# Neural-network predictions for real and hypothetical materials (not calculations)

## crystalline Mo<sub>3</sub>TiN<sub>4</sub>/a-SiO<sub>2</sub>
ML-r2SCAN results
remark: a learned potential made the glass
work of separation W<sub>sep</sub> without relaxation: 0.82 J/m2

## Zr3Mo on amorphous ZrO2 with 4.5 O/nm² between them
ML-r2SCAN results
remark: a learned potential made the glass
work of separation W<sub>sep</sub> without relaxation: 3.76 J/m2